Neural-network predictions for known or invented materials (not simulated directly)

Formula, Symmetry, Functional, Result
Cr3Sc2Te6Y, C2/m, ML-r2SCAN+rVV10, crystallographic density D_x 5.94 g/cm³
Ba2Rh3Si4Zn, P-4m2, ML-DFT-r2SCAN, opaque-surface solar absorptance α_sol 38.1 %